Estimates for ideal, clean interfaces

According to ML-r²SCAN+rVV10, CuAu(110) (P4/mmm)/TiGa3(112) (I4/mmm) has an ideal work of separation (W_sep) of 2.54 J/m².